ZrPtGe(101)/Sr(0001) / ML-r2SCAN+rVV10 (remark: this method failed a lab check) / separation work 2.12 J/m²